This document contains no calculations or measurements, only machine-learned estimates of what each named method would give. Some random noise has been added.

The predicted pairing energy for neutral pair from neutral constituents (positive if bound) for S at an interstitial site neighboring vanadium at an interstitial site in silicon, using ML-HSE06, is 0.6 eV.
Property: interface segregation energy; system: Ni2Ge on Ge(110) with a single Bi atom replacing Ge at the interface (remark: an idealized interface); ML-r2SCAN value: about -1.4 eV.
ML-r2SCAN predicts the minimum segregation energy (interface minus semiconductor interior, at the most favourable site) for a single B interstitial at the boundary between SiGe(001) and a film of Hf5Ge3 (remark: an idealized interface) to be -3.0 eV.
Entry for the Ru(0001)/CuAl2-type Ni2B(101) interface after the addition of 9.4e14 atoms/cm² of H (remark: not checked against measurements): ML-r2SCAN relaxed interfacial work of separation = about 2.87 J/m^2.
The relaxed work of separation (impurity left on the energetically preferred surface) for Ga(010) bonded to SiC(11-20) (4H type) with an amount of H equivalent to 1.38 ML in between (remark: not checked against measurements), according to ML-r2SCAN, is about 1.1 J/m^2.
The table lists the ML-HSE06 interstitial trapping energy for a vacancy whose nearest neighbours include three S in diamond cubic Si (Fd-3m, no. 227) after capturing one Zr atom in an interstitial position (remark: all defects neutral) as 2.3 eV.
Entry for a rhenium-for-indium substitution complexed with a platinum-for-zinc substitution in InGaZnO₄ (#10, ordered alloy): ML-HSE06 binding energy (positive if they attract) (between neutral defects) = 0.4 eV.
For the relaxed film-substrate work of separation for the Pd(111)/SiO2(101) (α-cristobalite type) junction incorporating H at 3.7 atoms per nm² (remark: this method failed a lab check: a work of adhesion's change between two substrates), the ML-r2SCAN+rVV10 value is about 0.4 J/m^2.
With the ML-HSE06 functional, the binding energy (> 0 is attractive) for neutral pair from neutral constituents for a pair made of an interstitial F atom and a Pt dopant on a Si site (F_i–Pt_Si) in zinc-blende SiGe (No. 216, ordered mixed crystal) works out to about 1.1 eV.
Evaluating the interfacial segregation energy (energy at the preferred interface site, taking the semiconductor interior as zero) for an interface between Pt3Si (cementite type) and Ge(111) containing a single Mo interstitial (remark: an idealized interface) with ML-r2SCAN gives -2.4 eV.
According to ML-HSE06, the binding energy (positive if they attract) (between neutral defects) for Li on B's site next to interstitial Zr in h-BN (P63/mmc) equals 7.61 eV.
Here the binding energy (positive if they attract) (between neutral defects) for Cu on Si's site next to Ge on Si's site in diamond cubic Si (Fd-3m) is given by ML-HSE06 as -0.16 eV.
Question: For Cr at an interstitial site attached to a single AsV defect in diamond-cubic germanium (#227) (remark: all defects neutral), what is the interstitial trapping energy in ML-HSE06? Answer: about 3.0 eV.
For the segregation energy per dopant atom of an extra Na atom between lattice sites at the buried interface of C49-TiSi2-covered SiGe(110) (remark: an idealized interface), ML-r2SCAN yields -1.7 eV.
Based on ML-r2SCAN, the dopant segregation energy for the Co_i defect at the Cu/SiGe(110) interface (remark: an idealized interface) is estimated at -1.3 eV.
Note on a pair made of a Zn-for-Si substitution and Cu at an interstitial site in zinc-blende Si0.5Ge0.5 (an ordered alloy): binding energy of the complex (isolated defects minus complex) for neutral pair from neutral constituents with ML-HSE06 is 1.4 eV.
For a system consisting of the Ga_{Si}-W_{Si} complex in diamond cubic silicon (No. 227), the ML-HSE06 E_bind (neutral pair from neutral constituents, > 0 is attractive) is 0.2 eV.
